Wherever a method is named below, the value is a machine-learned estimate of what it would give, not a calculation or measurement. Some random noise has been added.

As for an interface holding 4.8e14 oxygen atoms per square centimetre between Au(111) and Ni₂Si(210) (Co2Si type) (remark: not checked against measurements), the relaxed work of adhesion with ML-r2SCAN comes out at 1.1 J/m^2.
When Na(110)/OsB₂(110) (ruthenium diboride type) with nitrogen at a dose of 9.0e14 cm^-2 between film and substrate (remark: not checked against measurements) is treated with ML-r2SCAN, the relaxed separation work is 2.0 J/m^2.
In the case of a film of Cr(110) on TaN-ended TaN(112̄1) (ε-TaN structure) with zirconium at 0.08 monolayer coverage at the interface (remark: not checked against measurements), the work of separation (relaxed, with the impurity staying on whichever surface gives the lower energy) from ML-r2SCAN is 3.5 J/m^2.
According to ML-r2SCAN+rVV10, the work of separation (relaxed separated slabs minus the joined interface, per unit area, with the impurity on its preferred side) for Au(001) bonded to CaMoO₄(001) (scheelite type) with 2.8e14 hydrogen atoms per square centimetre in between (remark: this method failed a lab check: a work of adhesion's change between two substrates) equals 0.5 J/m^2.
Applied to the iron–palladium complex (Fe_Ti–Pd_i) in tetragonal strontium titanate (I4/mcm), ML-HSE06 gives the binding energy (positive if they attract) (between neutral defects) as 3.2 eV.
Method: ML-r2SCAN; property: interface segregation energy (referenced to the dopant inside the semiconductor, negative if the best interface site attracts it); structure: gallium occupying one Si site in the interfacial region of ScZn (relaxed from COD 1527719)/Si(100) (remark: an idealized interface); value: -1.1 eV.
